Estimates for ideal, clean interfaces

[ML-estimated r2SCAN+rVV10] SrO(100) (Fm-3m) deposited on ZnV2O6(001) (C2/m): work of separation = 0.7 J/m²